Approximate values from a learned model (not first-principles results)

We ran ML-DFT-r2SCAN on La3Zr2Zn9 [Pbcn] and found that its VLT (10 nm film) is 24 %.
We ran ML-r2SCAN+U shifted to the HSE06 gap on Sr3Cu3Br4F8 [C2/c] and found that its n(589 nm) is 1.8.
When Ti2Ag9Ga16 [Immm] is calculated with ML-DFT-r2SCAN, the rms Fermi velocity ⟨v_F²⟩^(1/2) is 5.6 ×10⁵ m/s.
When Mg substituting for Cu in Cu2HfTe2Se [C2/m] (in the growth that favours it most) is calculated with ML-r2SCAN with HSE06 band edges (remark: further charges may be stable), the formation energy at the VBM for charge state +1 is 0.8 eV.
When NdFe3(AlO3)4 [R32] is calculated with ML-r2SCAN+U, the Young's modulus is 283 GPa.
When Bi6CaO4(PO4)4 [P-1] is calculated with ML-DFT-r2SCAN, the C44 is 40 GPa.
We ran ML-DFT-r2SCAN on SmCd3CuAgPd4 [P63/mmc] and found that its ε2^inter(0.75 eV) is 54.
When Na3B13S4O17 [R3m] is calculated with ML-DFT-r2SCAN, the predicted V(∂Eg^dir/∂V) is -1.7 eV.
We ran ML-DFT-r2SCAN on Eu6GeV5O24 [Imm2] and found that its energy gain of the FM state over the most stable alternative spin configuration is -1 meV per magnetic atom.
When AgBiMo2O8 [C2/c] is calculated with ML-DFT-HSE06, the average volume per atom is 13 Å3/atom.
We ran ML-DFT-r2SCAN on Hf6Al24GaCo6 [Amm2] and found that its VLT (10 nm film) is 17 %.
When HfFe2Rh8 [P-3m1] is calculated with ML-DFT-r2SCAN, the degree of transport spin polarisation is 3 %.
We ran ML-DFT-r2SCAN on MoV4W5 [P4/mmm] and found that its resistivity–mean free path product along the worst axis is 9 ×10⁻¹⁶ Ω m².
When La3CuIr [P21/m] is calculated with ML-DFT-r2SCAN, the VLT (10 nm film) is 32 %.
We ran ML-r2SCAN+U on HfV2F8 [C2/m] (at 300 K) and found that its κ_lat (c axis) is 5 W/(m·K).
When TbZrO3Cl [C2/m] is calculated with ML-r2SCAN with spin–orbit coupling, the α (VB spin splitting) is 0.000 eV Å.
When Hf10Zr18TiN38 [C222] is calculated with ML-DFT-r2SCAN, the 400–700 nm absorption cross section per volume of a sphere in water in the small-particle limit is 5.4 μm²/μm³.
When Cc Cu2SiSe3(010) on R-3m Bi2Te3(0001) is calculated with ML-r2SCAN+rVV10, the interface dipole barrier is 0.4 eV.
We ran ML-DFT-r2SCAN on Mg3Cd6O2F14 [Pmm2] and found that its optical index n is 1.64.
We ran ML-DFT-r2SCAN on SrYAuTe3 [P21/m] and found that its predicted electronic band gap Eg with SOC included is 0.4 eV.
When Hf2Cu2Ga [P4/mbm] is calculated with ML-DFT-r2SCAN, the CIELAB lightness L* is 78.
When C6H8KP5O2 [C2/c] is calculated with ML-r2SCAN+rVV10, the constant-volume specific heat capacity at 298 K is 0.90 kJ/(kg K).
We ran ML-r2SCAN+U on Co3O2F4 [P42/mnm] (at 300 K) and found that its median phonon lifetime (heat-carrying modes) is 5 ps.
We ran ML-DFT-r2SCAN on Co5PdPt2 [I4/mmm] and found that its C11 is 310 GPa.